formula & space group & case & theory & remark & result \\
\hline
Co₅Pt & P4/mmm, no. 123 & - & ML-r2SCAN, quasi-harmonic to first order & - & mean linear thermal expansion coefficient at 300 K from r2SCAN 11 ×10⁻⁶ K⁻¹ \\
BeAl₂O₄(101) covered by Os(0001) & - & - & ML-r2SCAN+rVV10 & this method failed a lab check & interfacial cleavage energy 1.4 J/m^2 \\
Th₃Sc₁₈N₁₇ & P31m, no. 157 & - & ML-PBEsol & - & G 105 GPa \\
amorphous La57Hf26Ti17 oxynitride with 5% N & - & - & ML-r2SCAN+rVV10 & a learned potential made the glass & elastic modulus (E) 96 GPa \\
Lu4Ni13C4 & Cmmm & - & ML-r2SCAN, quasi-harmonic to first order & - & mean linear thermal expansion coefficient at 300 K from r2SCAN 10 ×10⁻⁶ K⁻¹ \\
Cu9B2Te3O18 & P-1 & interstitial Cu & ML-DD-RSH-CAM & further charges may be stable & donor level (+/0) above Ev 3.3 eV \\
Rh2NbIn & P4/mmm & Nb and Rh on each other's sites, charge: 0 & ML-r2SCAN & - & ΔE for site exchange of a nearby atom pair 1.3 eV \\
amorphous Te47Fe31Lu22 oxide & - & - & ML-r2SCAN+rVV10 & a learned potential made the glass & dens. 6.1 g/cc \\